Compound  Symmetry  Theory  Remark  Result
BaTa4O12  Im-3m  ML-r2SCAN  -  compression modulus 219 GPa
In0.125Ga0.875As0.125Sb0.875/InAlAs (In fraction 0.1875) heterostructure (substrate: InP(001))  -  ML-HSE06 + spin-orbit coupling  this method failed a lab check  barrier height for electrons going from In0.125Ga0.875As0.125Sb0.875 to In0.1875Al0.8125As 0.05 eV
Nb2Ba3S9  P2_1/c, monoclinic  ML-r2SCAN and r2SCAN+rVV10  -  static dielectric constant 13.8
In0.1875Al0.375Ga0.4375N/AlGaN (Al fraction 0.875) heterostructure (substrate: GaN(10−10))  -  ML-HSE06 + spin-orbit coupling  this method failed a lab check  barrier height for electrons going from In0.1875Al0.375Ga0.4375N to Al0.875Ga0.125N 1.07 eV